# Predictions of a model fitted to DFT for materials that may not exist (not calculations)

[ML-PBEsol] Zr4MnBi (Pnma): states at Fermi level = 0.80 per eV per atom
[ML-r2SCAN+rVV10] Sr7As3N2 (Cmmm): states at Fermi level = 0.445 per eV per atom
[ML-r2SCAN] Mg₇Sn₃ZnZr₂ (P3̄m1, no. 164): states at Fermi level = 0.344 per eV per atom
[ML-r2SCAN] CaCo₆Ga₂Ge₈Ta (Cm, no. 8): states at Fermi level = 0.311 per eV per atom